## As2Rh4CN (I-42m, #121)
ML-r²SCAN results
minimum unscreened ħω_p over polarizations: 2.98 eV

## SrIrSn3 (Imma)
ML-r²SCAN results
minimum unscreened ħω_p over polarizations: 2.78 eV